These calculated values have been blurred a little, so none is exact

With approximate HSE06, we obtain for Ga substituting for Al directly beside N on the O sublattice in sapphire (Al2O3) (remark: Ga_Al–N_O(+4) may not be converged) a ε(+4/+3) referenced to the valence band edge of 0.45 eV. Calculations on the nearest-neighbour pair of As substituting for Si and the C monovacancy in 4H-SiC with approximate HSE06 yield a E(+2/+1) − E_VBM of 0.5 eV. With approximate HSE06, we obtain for a nearest-neighbor pair of a germanium atom occupying a zirconium site and substitutional calcium on the zirconium sublattice in monoclinic ZrO2 (remark: the host may rearrange around Ca_Zr–Ge_Zr(0)) a location of ε(0/-2) above the valence band edge of 1.52 eV. Calculations on the Be_B-V_B pair in h-BN (P63/mmc) with approximate HSE06 (remark: Be_B–v_B(-3) may not be converged; Be_B–v_B can rearrange into a lower defect) yield a -2/-3 level relative to the VBM of 4.87 eV. With approximate HSE06, we obtain for one Zn atom in place of a host Al atom as a nearest neighbour of Zn occupying one Al site in wurtzite AlN a ε(0/-1) referenced to the valence band edge of 0.74 eV. Calculations on the 1NN complex of an interstitial Cu atom with S on the O sublattice in monoclinic HfO2 with approximate HSE06 (remark: a level of S_O–Cu_i may be missing) yield a transition level above valence band (+2/+1) of 2.72 eV. Calculations on fluorine replacing an oxygen atom next to tin on the indium site in InGaZnO4 (P2/m) (an ordered alloy) with approximate HSE06 (remark: at or just beyond a band edge in HSE06) yield a thermodynamic +2/0 level above the valence band of 3.23 eV. Calculations on a complex of Al at a Sc site and an extra, interstitial H atom in cubic Sc2O3 with approximate HSE06 (remark: Al_Sc–H_i(-1) is lower with its parts further apart) yield a location of ε(+1/-1) above the valence band edge of 4.21 eV. Calculations on nitrogen at a silicon site paired with sulfur in place of one silicon atom in Si-I with approximate HSE06 yield a location of ε(+1/0) above the valence band edge of 0.99 eV. Calculations on a nearest-neighbor pair of the N vacancy and In on the Ga site in wurtzite GaN with approximate HSE06 yield a location of ε(+1/0) above the valence band edge of 2.85 eV. Calculations on a vacant N site immediately neighbouring the Al_Si substitutional defect in beta-Si3N4 with approximate HSE06 yield a (0/-1) level measured from the valence band maximum of 3.59 eV. With approximate HSE06, we obtain for the V_La-H_i pair in rhombohedral LaAlO3 (remark: the host may rearrange around v_La–H_i(0)) a transition level above valence band (0/-2) of 0.7 eV.